Properties predicted by machine learning for real and hypothetical materials (not simulated directly).

Crystal, Space group, Theory, Poisson ratio
Cu₅Zn₂Ti, I4/mmm, ML-r2SCAN, 0.343